formula; symmetry; case; method; remark; result
a-GeAsSeS (atomic ratio Ge:As:Se:S = 8:16:66:10); -; -; ML-r2SCAN+D3; a learned potential made the glass; energy of formation 0.0 eV/atom
NiAl (110) in contact with Sc2O3 (110); -; -; ML-r2SCAN+rVV10; this method failed a lab check; W_sep 1.2 J m⁻²
Cd4OS3; Pmn21; F on O's site, in the growth that favours it most; ML-r2SCAN with HSE06 band edges; further charges may be stable; defect formation energy at mid-gap -0.4 eV
Hf2Zr3NbN6 (hafnium zirconium niobium nitride); C2/m, #12; (100)-oriented surface; ML-r²SCAN; -; E_vac − E_F 2.3 eV
InTaN2; R3; neutral N vacancy, N-rich; ML-r²SCAN; -; formation energy E_f 2.6 eV
Ca12BeCu3Pt6Rh; Cmcm, #63; -; ML-r²SCAN; -; bulk modulus 54 GPa
(201)-oriented Y2Rh5Ge2Bi surface; P4/mbm, #127; -; ML-r²SCAN; -; E_vac − E_F 4.0 eV
CdIn2SiP4; I-42m, #121; P vacancy; ML-r2SCAN+rVV10 with HSE06 band edges; further charges may be stable; (1+/0) donor level above the valence band 1.1 eV
tantalum diarsenide; R3m, #160; -; ML-r2SCAN+rVV10; -; average linear thermal expansivity at room temperature 7 10⁻⁶/K
Bi(0001) on TeO2(100) (paratellurite structure); -; -; ML-r2SCAN+rVV10 with HSE06 band edges; -; electron injection barrier 1.7 eV
a-La21.8Si15.2O63; -; -; ML-r2SCAN with HSE06's shift; "a learned potential made the glass; this method failed a lab check"; predicted Tauc gap energy E_T 6.0 eV
Sm2GeS5; Pbam; -; ML-r²SCAN; -; m_e* 0.23 mₑ
amorphous W49B20Ti22H9 at 3.094 g/cm³; -; -; ML-r2SCAN+rVV10; a learned potential made the glass; Young's modulus 384 GPa
TmBiTe3; R-3m; Tm vacancy; ML-HSE06; "further charges may be stable; 4f levels left out"; (0/1−) acceptor level above the valence band 0.1 eV
Ti2Ga10Ru7Pt7N7; Pc, #7; -; ML-r²SCAN; -; plasma frequency ω_p 2.7 eV
interface between CoIn and amorphous HfO2; -; -; ML-r²SCAN; "a learned potential made the glass; this method failed a lab check"; Φ_m,eff 4.0 eV
Rh-Pt-Zn-Al compound RhPtZnAl; P4mm, #99; aluminum–zinc anti-site defect pair, charge: 0; ML-r²SCAN; -; energy required to interchange two atoms on nearby lattice sites 0.1 eV
K3Pb2PaS6 (potassium lead protactinium sulfide); P-1, #2; -; ML-DD-RSH-CAM with spin-orbit coupling; -; predicted energy gap 2.9 eV
TiNbCo2Ge2; C2/m; (111) surface; ML-r²SCAN; -; surface energy σ 2.0 J m⁻²
a-Ti9.2Nb7.7W6.8Zr6O70.2; -; -; ML-r2SCAN+rVV10; a learned potential made the glass; mass density 4.9 g/cm^3
a-Si–Al–Sc–O–N (26.7 at.% Si, 8.1 at.% Al, 3.9 at.% Sc, 41.1 at.% O and 20.2 at.% N); -; -; an ML model of a learned potential; -; mass density 2.8 g/cm^3
interface of ZnCdSe (Zn fraction 0.1875) with CdSSe (Se fraction 0.4375), (110) orientation, at the in-plane lattice constant of InAs; -; -; ML-HSE06 + SOC; this method failed a lab check; conduction band offset of CdS0.5625Se0.4375 with respect to Zn0.1875Cd0.8125Se -0.1 eV
AcLaEuCoO6; R3c; -; ML-r2SCAN+U; -; m_e* 13 mₑ
(100)-oriented SbCdTe surface; C2/m, #12; -; an ML model of the study of adsorption in HSE06+D4 (starting from r2SCAN+rVV10's structures); -; energy of adsorption of chlorine from D4-corrected HSE06 0.1 eV